Estimated by a model fitted to DFT

3C-SiC, one Be atom in an interstitial position as a nearest neighbour of one Bi atom in place of a host Si atom; ML-estimated HSE06; neutral-state association energy 0.28 eV
monoclinic HfO2, complex of P occupying one Hf site and F at an interstitial site at nearest-neighbour separation; ML-predicted HSE06 (remark: shallow levels aren't counted); -2/-4 level relative to the VBM 5.31 eV